| crystal | theory | remark | result |
|---|---|---|---|
| β-(In<sub>0.125</sub>Ga<sub>0.875</sub>)<sub>2</sub>O<sub>3</sub>/β-AlGaO<sub>3</sub> heterostructure grown on β-Al<sub>0.75</sub>Ga<sub>1.25</sub>O<sub>3</sub>(−201) | an ML model of a dielectric-dependent hybrid+SOC | this method failed a lab check | VBO (β-In<sub>0.25</sub>Ga<sub>1.75</sub>O<sub>3</sub> − β-AlGaO<sub>3</sub>) 0.40 eV |
| PbHf<sub>0.75</sub>Ti<sub>0.25</sub>O<sub>3</sub>/Sr<sub>0.5</sub>Pb<sub>0.5</sub>SnO<sub>3</sub> heterostructure grown on Ba<sub>0.5</sub>Pb<sub>0.5</sub>HfO<sub>3</sub>(001) | an ML model of a dielectric-dependent hybrid+SOC | this method failed a lab check | VBO (PbHf<sub>0.75</sub>Ti<sub>0.25</sub>O<sub>3</sub> − Sr<sub>0.5</sub>Pb<sub>0.5</sub>SnO<sub>3</sub>) 0.45 eV |
| Sr<sub>0.5</sub>Pb<sub>0.5</sub>HfO<sub>3</sub>/SrZrO<sub>3</sub> heterostructure grown on Sr<sub>0.5</sub>Ca<sub>0.5</sub>Zr<sub>0.75</sub>Ti<sub>0.25</sub>O<sub>3</sub>(001) | an ML model of a dielectric-dependent hybrid+SOC | this method failed a lab check | VBO (Sr<sub>0.5</sub>Pb<sub>0.5</sub>HfO<sub>3</sub> − SrZrO<sub>3</sub>) 1.27 eV |
| PbSnO3/BaHf0.25Ge0.75O3 on CaTiO3(001) | an ML model of a dielectric-dependent hybrid+SOC | this method failed a lab check | VBO (PbSnO<sub>3</sub> − BaHf<sub>0.25</sub>Ge<sub>0.75</sub>O<sub>3</sub>) 0.81 eV |
| SrHf<sub>0.75</sub>Sn<sub>0.25</sub>O<sub>3</sub>/PbZr<sub>0.5</sub>Hf<sub>0.5</sub>O<sub>3</sub> heterostructure grown on BiInO<sub>3</sub>(001) | an ML model of a dielectric-dependent hybrid+SOC | this method failed a lab check | VBO (SrHf<sub>0.75</sub>Sn<sub>0.25</sub>O<sub>3</sub> − PbZr<sub>0.5</sub>Hf<sub>0.5</sub>O<sub>3</sub>) -1.26 eV |
| Ba<sub>0.5</sub>Sr<sub>0.5</sub>TiO<sub>3</sub>/KNbO<sub>3</sub> heterostructure grown on BaSnO<sub>3</sub>(001) | an ML model of a dielectric-dependent hybrid+SOC | this method failed a lab check | VBO (Ba<sub>0.5</sub>Sr<sub>0.5</sub>TiO<sub>3</sub> − KNbO<sub>3</sub>) 0.10 eV |
| CaZrO3/Ba0.5Pb0.5ZrO3 on YInO3(001) | an ML model of a dielectric-dependent hybrid+SOC | this method failed a lab check | VBO (CaZrO<sub>3</sub> − Ba<sub>0.5</sub>Pb<sub>0.5</sub>ZrO<sub>3</sub>) -1.02 eV |
| BaSnO<sub>3</sub>/LaAlO<sub>3</sub> heterostructure grown on KTaO<sub>3</sub>(001) | an ML model of a dielectric-dependent hybrid+SOC | this method failed a lab check | VBO (BaSnO<sub>3</sub> − LaAlO<sub>3</sub>) -0.71 eV |
| β-(Al<sub>0.75</sub>Ga<sub>0.25</sub>)<sub>2</sub>O<sub>3</sub>/β-Al<sub>0.25</sub>In<sub>0.5</sub>Ga<sub>1.25</sub>O<sub>3</sub> heterostructure grown on β-Al<sub>1.5</sub>In<sub>0.5</sub>O<sub>3</sub>(001) | an ML model of a dielectric-dependent hybrid+SOC | this method failed a lab check | VBO (β-Al<sub>1.5</sub>Ga<sub>0.5</sub>O<sub>3</sub> − β-Al<sub>0.25</sub>In<sub>0.5</sub>Ga<sub>1.25</sub>O<sub>3</sub>) -0.49 eV |
| K<sub>0.5</sub>Na<sub>0.5</sub>Ta<sub>0.75</sub>Sb<sub>0.25</sub>O<sub>3</sub>/Sr<sub>0.5</sub>Pb<sub>0.5</sub>Zr<sub>0.75</sub>Ti<sub>0.25</sub>O<sub>3</sub> heterostructure grown on GdScO<sub>3</sub>(001) | an ML model of a dielectric-dependent hybrid+SOC | this method failed a lab check | VBO (K<sub>0.5</sub>Na<sub>0.5</sub>Ta<sub>0.75</sub>Sb<sub>0.25</sub>O<sub>3</sub> − Sr<sub>0.5</sub>Pb<sub>0.5</sub>Zr<sub>0.75</sub>Ti<sub>0.25</sub>O<sub>3</sub>) -1.39 eV |
| β-Al<sub>0.25</sub>In<sub>0.25</sub>Ga<sub>1.5</sub>O<sub>3</sub>/β-(Al<sub>0.75</sub>Ga<sub>0.25</sub>)<sub>2</sub>O<sub>3</sub> heterostructure grown on β-Al<sub>0.5</sub>In<sub>0.25</sub>Ga<sub>1.25</sub>O<sub>3</sub>(010) | an ML model of a dielectric-dependent hybrid+SOC | this method failed a lab check | VBO (β-Al<sub>0.25</sub>In<sub>0.25</sub>Ga<sub>1.5</sub>O<sub>3</sub> − β-Al<sub>1.5</sub>Ga<sub>0.5</sub>O<sub>3</sub>) 0.15 eV |
| β-Al1.5Ga0.5O3/β-Al1.25Ga0.75O3 on β-AlIn0.5Ga0.5O3(010) | an ML model of a dielectric-dependent hybrid+SOC | this method failed a lab check | VBO (β-Al<sub>1.5</sub>Ga<sub>0.5</sub>O<sub>3</sub> − β-Al<sub>1.25</sub>Ga<sub>0.75</sub>O<sub>3</sub>) -0.07 eV |
| β-Al<sub>0.5</sub>In<sub>0.25</sub>Ga<sub>1.25</sub>O<sub>3</sub>/β-(Al<sub>0.75</sub>Ga<sub>0.25</sub>)<sub>2</sub>O<sub>3</sub> heterostructure grown on β-Ga<sub>2</sub>O<sub>3</sub>(−201) | an ML model of a dielectric-dependent hybrid+SOC | this method failed a lab check | VBO (β-Al<sub>0.5</sub>In<sub>0.25</sub>Ga<sub>1.25</sub>O<sub>3</sub> − β-Al<sub>1.5</sub>Ga<sub>0.5</sub>O<sub>3</sub>) 0.52 eV |
| CaSn0.5Ge0.5O3/SrSnO3 on Sr0.5Pb0.5Zr0.25Ge0.75O3(001) | an ML model of a dielectric-dependent hybrid+SOC | this method failed a lab check | VBO (CaSn<sub>0.5</sub>Ge<sub>0.5</sub>O<sub>3</sub> − SrSnO<sub>3</sub>) 0.18 eV |
| β-In0.25Ga1.75O3/β-Al0.5In0.5GaO3 on β-Al1.5In0.5O3(−201) | an ML model of a dielectric-dependent hybrid+SOC | this method failed a lab check | VBO (β-In<sub>0.25</sub>Ga<sub>1.75</sub>O<sub>3</sub> − β-Al<sub>0.5</sub>In<sub>0.5</sub>GaO<sub>3</sub>) -0.29 eV |
| Na0.5Ag0.5NbO3/BaTiO3 on LaScO3(001) | an ML model of a dielectric-dependent hybrid+SOC | this method failed a lab check | VBO (Na<sub>0.5</sub>Ag<sub>0.5</sub>NbO<sub>3</sub> − BaTiO<sub>3</sub>) 0.28 eV |
| Ca<sub>0.5</sub>Pb<sub>0.5</sub>TiO<sub>3</sub>/AgTa<sub>0.25</sub>Nb<sub>0.75</sub>O<sub>3</sub> heterostructure grown on NaSbO<sub>3</sub>(001) | an ML model of a dielectric-dependent hybrid+SOC | this method failed a lab check | VBO (Ca<sub>0.5</sub>Pb<sub>0.5</sub>TiO<sub>3</sub> − AgTa<sub>0.25</sub>Nb<sub>0.75</sub>O<sub>3</sub>) 0.53 eV |
| NaNb<sub>0.25</sub>Sb<sub>0.75</sub>O<sub>3</sub>/KNbO<sub>3</sub> heterostructure grown on PrScO<sub>3</sub>(001) | an ML model of a dielectric-dependent hybrid+SOC | this method failed a lab check | VBO (NaNb<sub>0.25</sub>Sb<sub>0.75</sub>O<sub>3</sub> − KNbO<sub>3</sub>) -0.42 eV |
| KNbO<sub>3</sub>/BaSn<sub>0.25</sub>Ti<sub>0.75</sub>O<sub>3</sub> heterostructure grown on SrSn<sub>0.25</sub>Ti<sub>0.75</sub>O<sub>3</sub>(001) | an ML model of a dielectric-dependent hybrid+SOC | this method failed a lab check | VBO (KNbO<sub>3</sub> − BaSn<sub>0.25</sub>Ti<sub>0.75</sub>O<sub>3</sub>) 0.01 eV |
| β-(Al<sub>0.375</sub>Ga<sub>0.625</sub>)<sub>2</sub>O<sub>3</sub>/β-Al<sub>0.5</sub>In<sub>0.25</sub>Ga<sub>1.25</sub>O<sub>3</sub> heterostructure grown on β-In<sub>0.25</sub>Ga<sub>1.75</sub>O<sub>3</sub>(−201) | an ML model of a dielectric-dependent hybrid+SOC | this method failed a lab check | VBO (β-Al<sub>0.75</sub>Ga<sub>1.25</sub>O<sub>3</sub> − β-Al<sub>0.5</sub>In<sub>0.25</sub>Ga<sub>1.25</sub>O<sub>3</sub>) -0.18 eV |
| β-Al1.5Ga0.5O3/β-Al1.25Ga0.75O3 on β-Al0.25In0.25Ga1.5O3(001) | an ML model of a dielectric-dependent hybrid+SOC | this method failed a lab check | VBO (β-Al<sub>1.5</sub>Ga<sub>0.5</sub>O<sub>3</sub> − β-Al<sub>1.25</sub>Ga<sub>0.75</sub>O<sub>3</sub>) -0.08 eV |
| β-Ga2O3/β-Al1.25Ga0.75O3 on β-In0.25Ga1.75O3(010) | an ML model of a dielectric-dependent hybrid+SOC | this method failed a lab check | VBO (β-Ga<sub>2</sub>O<sub>3</sub> − β-Al<sub>1.25</sub>Ga<sub>0.75</sub>O<sub>3</sub>) 0.08 eV |
| β-(Al<sub>0.625</sub>Ga<sub>0.375</sub>)<sub>2</sub>O<sub>3</sub>/β-(Al<sub>0.375</sub>Ga<sub>0.625</sub>)<sub>2</sub>O<sub>3</sub> heterostructure grown on β-Al<sub>1.5</sub>In<sub>0.25</sub>Ga<sub>0.25</sub>O<sub>3</sub>(−201) | an ML model of a dielectric-dependent hybrid+SOC | this method failed a lab check | VBO (β-Al<sub>1.25</sub>Ga<sub>0.75</sub>O<sub>3</sub> − β-Al<sub>0.75</sub>Ga<sub>1.25</sub>O<sub>3</sub>) -0.18 eV |
| CaSn<sub>0.25</sub>Ti<sub>0.75</sub>O<sub>3</sub>/LaScO<sub>3</sub> heterostructure grown on SrTiO<sub>3</sub>(001) | an ML model of a dielectric-dependent hybrid+SOC | this method failed a lab check | VBO (CaSn<sub>0.25</sub>Ti<sub>0.75</sub>O<sub>3</sub> − LaScO<sub>3</sub>) -0.29 eV |
| Sr0.5Pb0.5Sn0.5Ti0.5O3/KNbO3 on SrTiO3(001) | an ML model of a dielectric-dependent hybrid+SOC | this method failed a lab check | VBO (Sr<sub>0.5</sub>Pb<sub>0.5</sub>Sn<sub>0.5</sub>Ti<sub>0.5</sub>O<sub>3</sub> − KNbO<sub>3</sub>) 0.90 eV |
| β-Al<sub>1.25</sub>In<sub>0.25</sub>Ga<sub>0.5</sub>O<sub>3</sub>/β-(Al<sub>0.125</sub>Ga<sub>0.875</sub>)<sub>2</sub>O<sub>3</sub> heterostructure grown on β-AlGaO<sub>3</sub>(010) | an ML model of a dielectric-dependent hybrid+SOC | this method failed a lab check | VBO (β-Al<sub>1.25</sub>In<sub>0.25</sub>Ga<sub>0.5</sub>O<sub>3</sub> − β-Al<sub>0.25</sub>Ga<sub>1.75</sub>O<sub>3</sub>) -0.16 eV |
| BaSnO<sub>3</sub>/Y<sub>0.5</sub>Bi<sub>0.5</sub>ScO<sub>3</sub> heterostructure grown on KNbO<sub>3</sub>(001) | an ML model of a dielectric-dependent hybrid+SOC | this method failed a lab check | VBO (BaSnO<sub>3</sub> − Y<sub>0.5</sub>Bi<sub>0.5</sub>ScO<sub>3</sub>) -1.63 eV |
| Ba<sub>0.5</sub>Pb<sub>0.5</sub>TiO<sub>3</sub>/KTaO<sub>3</sub> heterostructure grown on BiScO<sub>3</sub>(001) | an ML model of a dielectric-dependent hybrid+SOC | this method failed a lab check | VBO (Ba<sub>0.5</sub>Pb<sub>0.5</sub>TiO<sub>3</sub> − KTaO<sub>3</sub>) 0.78 eV |
| PbHfO<sub>3</sub>/AgNbO<sub>3</sub> heterostructure grown on SrTiO<sub>3</sub>(001) | an ML model of a dielectric-dependent hybrid+SOC | this method failed a lab check | VBO (PbHfO<sub>3</sub> − AgNbO<sub>3</sub>) 0.06 eV |
| CaSnO<sub>3</sub>/Ba<sub>0.5</sub>Ca<sub>0.5</sub>Hf<sub>0.5</sub>Ti<sub>0.5</sub>O<sub>3</sub> heterostructure grown on KTa<sub>0.5</sub>Nb<sub>0.5</sub>O<sub>3</sub>(001) | an ML model of a dielectric-dependent hybrid+SOC | this method failed a lab check | VBO (CaSnO<sub>3</sub> − Ba<sub>0.5</sub>Ca<sub>0.5</sub>Hf<sub>0.5</sub>Ti<sub>0.5</sub>O<sub>3</sub>) -0.61 eV |
| Ba0.5Ca0.5SnO3/K0.5Ag0.5TaO3 on BiIn0.75Lu0.25O3(001) | an ML model of a dielectric-dependent hybrid+SOC | this method failed a lab check | VBO (Ba<sub>0.5</sub>Ca<sub>0.5</sub>SnO<sub>3</sub> − K<sub>0.5</sub>Ag<sub>0.5</sub>TaO<sub>3</sub>) -0.70 eV |
| Ba<sub>0.5</sub>Ca<sub>0.5</sub>Sn<sub>0.5</sub>Ti<sub>0.5</sub>O<sub>3</sub>/Sr<sub>0.5</sub>Pb<sub>0.5</sub>SnO<sub>3</sub> heterostructure grown on SrTiO<sub>3</sub>(001) | an ML model of a dielectric-dependent hybrid+SOC | this method failed a lab check | VBO (Ba<sub>0.5</sub>Ca<sub>0.5</sub>Sn<sub>0.5</sub>Ti<sub>0.5</sub>O<sub>3</sub> − Sr<sub>0.5</sub>Pb<sub>0.5</sub>SnO<sub>3</sub>) -1.02 eV |